Estimated by a model fitted to DFT

ML-estimated r2SCAN+rVV10 gives BaNb$_{4}$O$_{6}$ (100) (P4/mmm)/AgGaSe$_{2}$ (110) (I-42d) (remark: this method failed a lab check: work of separation) a work of separation of 1.5 J/m2.
ML-estimated r2SCAN+rVV10 gives CuS$_{2}$ (110) (Pa-3)/NbC (100) (Fm-3m) a work of separation of 1.1 J/m2.
ML-estimated r2SCAN+rVV10 gives I41/amd Sn(100) on Fm-3m InTe(111) a work of separation of 0.8 J/m2.
ML-estimated r2SCAN+rVV10 predicts that Fm-3m LaH2(110) on P63/mmc AgCoO2(10-10) (remark: this method failed a lab check: work of separation) has a work of separation of 1.9 J/m2.
ML-estimated r2SCAN+rVV10 predicts that P63/mmc Ti2AlN(0001) on Pm-3m YbIn(110) has a work of separation of 3.2 J/m2.
ML-estimated r2SCAN+rVV10 predicts that TiSi$_{2}$ (111) (Fddd)/TiB (001) (Pnma) has a work of separation of 3.4 J/m2.
ML-estimated r2SCAN+rVV10 predicts that InS (010) (Pnnm)/KSmS$_{2}$ (10-11) (R-3m) has a work of separation of 0.6 J/m2.
ML-estimated r2SCAN+rVV10 predicts that TbZn (111) (Pm-3m)/Ta$_{5}$N$_{6}$ (0001) (P6$_{3}$/mcm) has a work of separation of 3.7 J/m2.
ML-estimated r2SCAN+rVV10 gives NiAl(110) on Ti-ended Ti2SnC(0001) (211 MAX structure) (remark: this method has passed no lab check, and failed one on pairs that react) a work of separation of 4.1 J/m2.
ML-estimated r2SCAN+rVV10 predicts that Ni (111) (Fm-3m)/GaN (0001)A (P6$_{3}$mc) (remark: this method failed a lab check: work of separation) has a work of separation of 3.4 J/m2.
ML-estimated r2SCAN+rVV10 predicts that the Re (0001)/FeB-structured HfSi (111) interface (remark: this method has passed no lab check, and failed one on pairs that react) has a work of separation of 3.9 J/m2.
ML-estimated r2SCAN+rVV10 gives Co (111) (Fm-3m)/Nb$_{4}$O$_{5}$ (201) (P4$_{2}$/nmc) a work of separation of 2.8 J/m2.
ML-estimated r2SCAN+rVV10 gives R3c BiFeO3(11-20) on Ia-3 Pr2O3(110) a work of separation of 1.8 J/m2.
ML-estimated r2SCAN+rVV10 gives DyH$_{2}$ (111) (Fm-3m)/LaAsTe (101) (Pnma) (remark: this method failed a lab check: work of separation) a work of separation of 0.9 J/m2.
ML-estimated r2SCAN+rVV10 gives Fd-3m LaRu2(111) on P63/mmc WS2(0001) (remark: this method failed a lab check: work of separation) a work of separation of 1.3 J/m2.
ML-estimated r2SCAN+rVV10 predicts that NbIr$_{3}$ (111) (Pm-3m)/Co$_{2}$FeAl (110) (Fm-3m) has a work of separation of 4.7 J/m2.